Predictions of a model fitted to DFT for real and hypothetical materials

a-Sr22Si26S52; ML-r2SCAN+rVV10 (remark: a learned potential made the glass); mean coordination number 4.3
a-Zr28In11Te61; ML-r2SCAN+rVV10 (remark: a learned potential made the glass); mean coordination number 4.6
Fe68Si7B25 metallic glass; ML-r²SCAN (remark: a learned potential made the glass); mean coordination number 12.0
a-As28P23S49; ML-r2SCAN+rVV10 (remark: a learned potential made the glass); mean coordination number 2.5
a-Ge30As23Te33Se14; ML-r2SCAN+rVV10 (remark: a learned potential made the glass); mean coordination number 2.8
a-Ge38H62 (at.%, density 1.538 g/cm³); ML-r2SCAN+rVV10 (remark: a learned potential made the glass; the potential biases the coordination); mean coordination number 4.0
a-Ga17Si62O6H15 (density 2.374 g/cm³); ML-r2SCAN+rVV10 (remark: a learned potential made the glass; the potential biases the coordination); mean coordination number 3.9
amorphous Co87Nb6Si7; ML-r²SCAN (remark: a learned potential made the glass); mean coordination number 12.6